Output of a DFT surrogate for known or invented materials

| Formula | Space group | Theory | Result |
|---|---|---|---|
| monoclinic In<sub>8</sub>Ga<sub>16</sub>Sb<sub>3</sub>P<sub>21</sub> | Cc | ML-r²SCAN | electron polaron mass 0.123 m₀ |
| orthorhombic KLi<sub>3</sub>Lu<sub>2</sub>O<sub>5</sub> | Cmcm | ML-HSE06 | estimated lowest direct bandgap 5.75 eV |
| monoclinic Li<sub>2</sub>Mg<sub>5</sub>AlInO<sub>7</sub> | C2/c | ML-r²SCAN | stiffness matrix element C<sub>13</sub> 52 GPa |
| trigonal ordered K<sub>2.25</sub>Na<sub>0.75</sub>Sb<sub>2</sub>Cl<sub>9</sub> | P-3m1 | ML-r2SCAN+rVV10 and r2SCAN | polaron mass for holes 4.7 m₀ |